Machine-learning estimates for known or invented materials.

crystal  symmetry  system  functional  remark  result
tetragonal Mg18Ti4Cu12Pd5  I4/mmm, tetragonal  -  ML-r2SCAN meta-GGA  -  bulk elastic modulus 84 GPa
trigonal La2O2(CN2)  P-3m1, trigonal  (0001) facet  ML-r2SCAN meta-GGA  -  E_surf 0.75 J m-2
a-Sb9Te91  -  -  ML-r²SCAN+rVV10  a learned potential made the glass  ΔEf 0.10 eV/atom
monoclinic CeTiO4  P2/c, monoclinic  neutral O-site vacancy (V_{O}), O-rich  ML-r2SCAN meta-GGA  -  defect formation energy 3.68 eV
rhombohedral Ba8In3SbO23F3  R-3m, rhombohedral  -  ML-r2SCAN meta-GGA  -  bulk elastic modulus 89 GPa
tetragonal YHfSb2As2O2  P4mm, tetragonal  (001) facet  ML-r2SCAN meta-GGA  -  E_surf 0.44 J m-2
CdS1−xSex (x = 0.4375)/AlxGa1−xSb (x = 0.9375), pseudomorphic on InP(001)  -  -  ML-HSE06 with spin–orbit coupling  this method failed a lab check  valence-band edge of CdS0.5625Se0.4375 above that of Al0.9375Ga0.0625Sb -1.63 eV
triclinic Ca4MgPb7I6Br18  P-1, triclinic  -  ML-r²SCAN+rVV10  -  me* 0.78 m_0
rhombohedral Na3WO3F3  R3, rhombohedral  -  ML-r2SCAN meta-GGA  -  me* 4.3 m_0
tetragonal Y5Ni2Ag  I4/mcm, tetragonal  -  ML-r2SCAN meta-GGA  -  plasma frequency 2.14 eV
orthorhombic LiTaWN4  Pmn21, orthorhombic  (010) facet, from the bulk band edges  ML-r2SCAN meta-GGA  -  ionisation energy 5.95 eV
a-In33Ge19Te28Se20  -  -  ML-r²SCAN+rVV10  a learned potential made the glass  ρ 5.68 g/cm^3